ZrN on amorphous Al2O3 with 4.5 O/nm² between them by ML-r2SCAN (remark: a learned potential made the glass; this method failed a lab check) → gate electrode EWF 4.39 eV